Estimates for ideal, clean interfaces

crystal & functional & remark & work of separation [J/m²] \\
\hline
Pbcn W2C(101) on Pnma BaH2(011) & surrogate r²SCAN+rVV10 & this method failed a lab check: work of separation & 2.3 \\
film of orthorhombic W$_2$C(101) on hexagonal PdTe(10$\bar{1}$1) & surrogate r²SCAN+rVV10 & - & 3.2 \\
P63/mmc NiSb(0001) on Im-3m Mo(110) & surrogate r²SCAN+rVV10 & - & 4.1 \\
P21/c Pt5Se4(001) on R-3m RbNdSe2(10-14) & surrogate r²SCAN+rVV10 & this method failed a lab check: work of separation & 0.7 \\
film of trigonal BeF$_2$(10$\bar{1}$0) on SiO$_2$(100) [P4$_1$2$_1$2] & surrogate r²SCAN+rVV10 & - & 2.2 \\
film of trigonal Se(10$\bar{1}$0) on orthorhombic BaBr$_2$(101) & surrogate r²SCAN+rVV10 & - & 0.2 \\
Fm-3m ScAs(100) on Fm-3m HfB12(100) & surrogate r²SCAN+rVV10 & - & 2.4 \\
Pnma TiSi(001) on Imma BaAg2(011) & surrogate r²SCAN+rVV10 & - & 1.4 \\
film of fcc Pt(111) on orthorhombic Ta$_3$N$_5$(001) & surrogate r²SCAN+rVV10 & this method failed a lab check: work of separation & 2.1 \\
film of hexagonal Mg(10$\bar{1}$0) on 4H SiC(0001)B & surrogate r²SCAN+rVV10 & this method failed a lab check: work of separation & 2.9 \\
film of tetragonal ZrH$_2$(112) on orthorhombic Sr$_2$Nb$_2$O$_7$(010) & surrogate r²SCAN+rVV10 & this method failed a lab check: work of separation & 1.5 \\
Zr(0001)/TaC(110) (rock salt structure) & surrogate r²SCAN+rVV10 & this method has passed no lab check, and failed one on pairs that react & 5.4 \\
film of tetragonal AgYTe$_2$(001) on tetragonal CaMoO$_4$(001) & surrogate r²SCAN+rVV10 & - & 0.8 \\
Fm-3m VH2(110) on R-3m Ca2AsI(0001) & surrogate r²SCAN+rVV10 & this method failed a lab check: work of separation & 0.3 \\
film of defect chalcopyrite ZnAl$_2$Te$_4$(100) on cubic SrS(100) & surrogate r²SCAN+rVV10 & - & 0.3 \\
Pm-3m LaPb3(110) on Cmcm ScGe(010) & surrogate r²SCAN+rVV10 & - & 1.3 \\
film of tetragonal TiSb$_2$(110) on trigonal HfS$_2$(0001) & surrogate r²SCAN+rVV10 & this method failed a lab check: work of separation & 0.3 \\
film of cubic La(110) on cubic CoAl(110) & surrogate r²SCAN+rVV10 & - & 2.7 \\
film of tetragonal TiH$_2$(112) on β-BeO$_2$H$_2$(001) & surrogate r²SCAN+rVV10 & this method failed a lab check: work of separation & 0.8 \\
film of C49 ZrSi$_2$(021) on hexagonal Re(0001) & surrogate r²SCAN+rVV10 & - & 4.3 \\
Fm-3m MgO(100) on R-3m NaScO2(10-14) & surrogate r²SCAN+rVV10 & - & 0.6 \\
film of cubic MgAu(100) on δ-NbN(100) & surrogate r²SCAN+rVV10 & - & 2.3 \\
film of cubic Nb$_3$Pt(110) on monoclinic TaSb$_2$(001) & surrogate r²SCAN+rVV10 & - & 3.8 \\
film of B2 VTc(100) on cubic InAs(110) & surrogate r²SCAN+rVV10 & this method failed a lab check: work of separation & 2.8 \\
film of tetragonal ZnSnAs$_2$(100) on orthorhombic Sr$_3$Sn$_2$O$_7$(100) & surrogate r²SCAN+rVV10 & - & 0.9 \\
P21/c As2S3(010) on Pnma LaYO3(100) & surrogate r²SCAN+rVV10 & - & 0.6 \\
Au(111)/V-terminated V$_3$Si(111) (A15 structure) & surrogate r²SCAN+rVV10 & this method has passed no lab check, and failed one on pairs that react & 3.4 \\
film of fcc Al(110) on hexagonal Zr$_5$Al$_3$C(10$\bar{1}$0) & surrogate r²SCAN+rVV10 & - & 2.8 \\
film of β-Mo$_2$N(001) on sodalite-type Ca$_4$Al$_6$O$_{13}$(100) & surrogate r²SCAN+rVV10 & this method failed a lab check: work of separation & 1.9 \\
Cmcm ZrGe2(010) on I4/mcm Ir3Si(001) & surrogate r²SCAN+rVV10 & - & 5.2 \\
film of hexagonal Co(10$\bar{1}$1) on tetragonal Rb$_2$CaH$_4$(001) & surrogate r²SCAN+rVV10 & this method failed a lab check: work of separation & 0.9 \\
film of orthorhombic NiSi(001) on rhombohedral ScAlCO(01$\bar{1}$2) & surrogate r²SCAN+rVV10 & this method failed a lab check: work of separation & 2.1 \\